ML-r²SCAN gives Cu2MgGeSe2S2 (C2) (at 300 K) a kL (no isotope scattering) of 4.7 W m-1 K-1.
ML-r²SCAN+rVV10 predicts that BiK3O3 (I212121, No. 24) (for T = 300 K) has a kL (no isotope scattering) of 1.21 W m-1 K-1.
ML-r²SCAN+rVV10 predicts that Bi2S3 (P21/c, No. 14) has an isotope-pure κph at T = 300 K, averaged over directions (BTE, r2SCAN) of 1.23 W m-1 K-1.
ML-r²SCAN+rVV10 gives CuInMgTe3 (C2221, No. 20) (for T = 300 K) a kL (no isotope scattering) of 6.3 W m-1 K-1.
ML-r²SCAN predicts that Bi5Cs4Sb6Si6 (R3, No. 146) has an isotope-pure κph at T = 300 K, averaged over directions (BTE, r2SCAN) of 0.275 W m-1 K-1.
ML-r²SCAN gives O21Tl2V8 (C2/m, No. 12) (for T = 300 K) a kL (no isotope scattering) of 1.49 W m-1 K-1.
ML-r²SCAN+rVV10 gives O4V (C2/c, No. 15) (for T = 300 K) a kL (no isotope scattering) of 3.7 W m-1 K-1.
ML-r²SCAN+rVV10 gives RbDySiS4 (P212121) (temperature: 300) an isotope-pure κph at T = 300 K, averaged over directions (BTE, r2SCAN) of 1.01 W m-1 K-1.